A fitted model's guesses (not first-principles results).

When Nd20Te12SeS3Br4 (P-3) is calculated with ML-r2SCAN+rVV10 (remark: 4f levels left out), the estimated band gap is 0.00 eV. When MnCr2SnO6 (R-3m) is calculated with ML-r2SCAN+U+rVV10, the shear modulus is 81 GPa. We ran ML-r2SCAN+D4 on SnGe10TeS12 (No. 156) and found that its shear modulus is 18.2 GPa. When the praseodymium niobate (100) surface (No. 125) is calculated with ML-r²SCAN (remark: 4f levels left out), the ionization energy is 7.06 eV. When melt-quenched amorphous Pb0.63Ti0.37O1.37 is calculated with ML-r2SCAN+rVV10 (remark: a learned potential made the glass), the formation energy is -2.20 eV/atom. When a Fe_Li center in ordered K1.5Li0.5BeF4 (No. 164) is calculated with ML-HSE (remark: further charges may be stable), the transition level above valence band (+1/0) is 6.54 eV. We ran ML-r2SCAN+rVV10 with HSE06 band edges on the TeO2(110) (P4_12_12)/SrZnO2(001) (Pnma) heterojunction, lattice match 2 and found that its valence offset (film less substrate) is 0.01 eV. We ran ML-r2SCAN+rVV10 on the Te–Pu exchange defect in PuTe5 (No. 63) (charge: 0) and found that its energy to exchange two nearby atoms is 1.61 eV. When melt-quenched amorphous Te0.55Zr0.28B0.17O1.915 is calculated with ML-r2SCAN+rVV10 (remark: a learned potential made the glass), the density is 4.99 g/cm³. We ran ML-r2SCAN+rVV10 with HSE06 band edges on the B(11-20) (R-3m)/AlNbO4(110) (C2/m) heterojunction and found that its valence offset (film less substrate) is 4.51 eV. We ran ML-r2SCAN+rVV10 with HSE06 band edges on the TiO2(101) (I4_1/amd)/Gd2Sn2O7(110) (Fd-3m) heterojunction (remark: 4f levels left out) and found that its valence offset (film less substrate) is -0.11 eV. We ran ML-r2SCAN+rVV10 with HSE06 band edges on the HfMo2(111) (Fd-3m)/InSe(0001) (R3m) contact (remark: this method failed a lab check) and found that its electron barrier is 0.74 eV. We ran ML-RPBE on the (110) surface of LaY2O4 (Cmcm) and found that its adsorption energy of N by RPBE is -1.15 eV. We ran ML-r2SCAN+rVV10 with HSE06 band edges on monolayer InSe on NiSi2(110) (remark: this method failed a lab check) and found that its electron barrier is 0.52 eV. We ran ML-HSE on the (10-1) surface of Ac2O2(O2) (C2/m) (from the bulk band edges) and found that its ionization energy is 5.74 eV. We ran ML-r2SCAN+D4 on Ag5PSe6 (C2/m) and found that its shear modulus is 17.5 GPa. We ran ML-HSE on CaAl7CuSi4As8 (No. 1) and found that its electronic permittivity is 10.0. When Hf on Te's site in BiIn3Te6 (P21/m) (in the growth that favours it most) is calculated with ML-r2SCAN+rVV10 with HSE06 band edges (remark: further charges may be stable), the formation energy with Fermi level in mid gap is 2.19 eV. When Al8GaP2Rh2 (Cm) is calculated with ML-GGA-PBEsol, the shear modulus is 49.0 GPa. We ran ML-DD-r2SCANH with spin-orbit coupling on Ba2LiIO6 (No. 166) and found that its estimated band gap is 5.95 eV. When Lu4GaB3O12 (No. 167) is calculated with ML-r²SCAN, the mean electron mass is 0.52 m_e. We ran ML-r2SCAN+rVV10 with HSE06 band edges on the ZrO2(110) (Fm-3m)/ScNiSb(110) (F-43m) heterojunction and found that its valence offset (film less substrate) is -4.19 eV. When melt-quenched amorphous Bi0.39Ti0.37Sn0.24O1.805 is calculated with ML-r2SCAN+rVV10 (remark: a learned potential made the glass), the Young's modulus is 83 GPa. We ran ML-r²SCAN on Ag2MgGeTe2Se2 (No. 1) (temperature: 300) and found that its mean lattice thermal conductivity with one isotope of each element at 300 K by the Boltzmann equation in r2SCAN is 0.65 W/(m K).